Predictions of a model fitted to DFT for possibly hypothetical materials:

* V-Ru compound VRu (Fd-3m, cubic): ML-r²SCAN density 9.5 g/cm³
* terbium copper oxide Tb2CuO4 (Cmce, orthorhombic): ML-r²SCAN density 8.49 g/cm³
* KPF6 (P42/mcm): ML-r²SCAN density 2.68 g/cm³
* sodium yttrium chloride Na3YCl6 (R-3, rhombohedral): ML-r²SCAN+rVV10 density 2.41 g/cm³
* indium gallium telluride InGa3Te5 (I2_12_12_1, orthorhombic): ML-r²SCAN+rVV10 density 5.52 g/cm³
* BeLi2GeSe4 (Pmn2_1, orthorhombic): ML-r²SCAN+rVV10 density 4.00 g/cm³
* RhIrIn6 (I422): ML-r²SCAN density 9.7 g/cm³
* platinum gallium phosphide Pt13Ga16P3 (P1, triclinic): ML-r²SCAN density 11.8 g/cm³
* Si2O2F2 (C2, monoclinic): ML-r²SCAN+rVV10 density 2.32 g/cm³
* ScSCl (Pnma): ML-r²SCAN+rVV10 density 2.68 g/cm³
* FeMo3Ge8 (P3m1): ML-r²SCAN density 8.01 g/cm³
* InSe3 (Cmcm): ML-r²SCAN+D4 density 5.70 g/cm³